Task: estimate the ML-r2SCAN+rVV10 with HSE06 band edges result for Nb(110) on Sb2O3(100) (valentinite structure).
Answer: φBn 1.00 eV

Q: What does ML-r2SCAN+rVV10 give for the ZrSiSe/monolayer MoSe₂ junction?
A: The work of separation without relaxation is 0.29 J/m2.

Task: estimate the ML-r2SCAN+rVV10 result for amorphous 36.1P₂O₅-57.1CaO-6.8SnO₂ (mol%) (remark: a learned potential made the glass).
Answer: mass per unit volume 3.13 g/cm3

Task: estimate the ML model of a dielectric-dependent hybrid with spin–orbit coupling result for the BaGe₀.₅Ti₀.₅O₃/Ba₀.₅Sr₀.₅Hf₀.₂₅Ti₀.₇₅O₃ interface, coherently strained to (001)-oriented LaLuO₃ (remark: this method failed a lab check).
Answer: conduction-band edge of the second layer above that of the first layer -0.38 eV